the cubic MgSe(100)/tetragonal MgF2(100) interface was studied in ML-r2SCAN+rVV10 (remark: this method failed a lab check), where its ideal work of separation (W_sep) equals 0.56 J/m2.
Within ML-r2SCAN+rVV10, I4/mmm In(001) on P63/mmc Ti(10-10), fit 4 (remark: this method failed a lab check) is found to have an ideal work of separation (W_sep) of 2.88 J/m2.
Within ML-r2SCAN+rVV10, the rhombohedral Sb2Te3(0001)/SnSe(100) [Pnma] interface (remark: this method failed a lab check) is found to have an ideal work of separation (W_sep) of 0.34 J/m2.
Within ML-r2SCAN+rVV10, the orthorhombic BaCeO3(010)/rhombohedral Al2O3(0001) interface (remark: this method failed a lab check) is found to have an ideal work of separation (W_sep) of 2.29 J/m2.
P4/mmm CuAu(101) on P63/mmc Mg(10-10), fit 2 was studied in ML-r2SCAN+rVV10 (remark: this method failed a lab check), where its ideal work of separation (W_sep) equals 2.25 J/m2.
Within ML-r2SCAN+rVV10, P42/mnm TiO2(110) on P42/mnm Ti2N(110), fit 3 (remark: this method failed a lab check) is found to have an ideal work of separation (W_sep) of 3.30 J/m2.
the cubic PbTe(110)/YInTe3(10-10) [P6_3cm] interface was studied in ML-r2SCAN+rVV10 (remark: this method failed a lab check), where its ideal work of separation (W_sep) equals 0.48 J/m2.
Within ML-r2SCAN+rVV10, the tetragonal ZnF2(100)/chalcopyrite CuBS2(101) interface (remark: this method failed a lab check) is found to have an ideal work of separation (W_sep) of 0.59 J/m2.
Within ML-r2SCAN+rVV10, the cubic GaP(110)/hexagonal SrTa4O11(11-20) interface (remark: this method failed a lab check) is found to have an ideal work of separation (W_sep) of 0.81 J/m2.
Within ML-r2SCAN+rVV10, the tetragonal MoSi2(110)/trigonal MgBr2(0001) interface, lattice match 2 (remark: this method failed a lab check) is found to have an ideal work of separation (W_sep) of 0.31 J/m2.
the orthorhombic PdF4(010)/cubic Si(110) interface, lattice match 2 was studied in ML-r2SCAN+rVV10 (remark: this method failed a lab check), where its ideal work of separation (W_sep) equals 5.17 J/m2.
the tetragonal Cu2ZnGeSe4(001)/cubic PbS(100) interface was studied in ML-r2SCAN+rVV10 (remark: this method failed a lab check), where its ideal work of separation (W_sep) equals 0.66 J/m2.
the tetragonal Sn(110)/A15 Cr3Si(100) interface was studied in ML-r2SCAN+rVV10 (remark: this method failed a lab check), where its ideal work of separation (W_sep) equals 2.70 J/m2.
Within ML-r2SCAN+rVV10, the cubic RbCaF3(100)/trigonal CaMg2As2(0001) interface (remark: this method failed a lab check) is found to have an ideal work of separation (W_sep) of 0.94 J/m2.
Within ML-r2SCAN+rVV10, the B2 YAg(100)/rhombohedral Al4C3(0001) interface (remark: this method failed a lab check) is found to have an ideal work of separation (W_sep) of 1.48 J/m2.
I-42m Ag2ZnSnS4(001) on Pnma SrCO3(101) was studied in ML-r2SCAN+rVV10 (remark: this method failed a lab check), where its ideal work of separation (W_sep) equals 0.50 J/m2.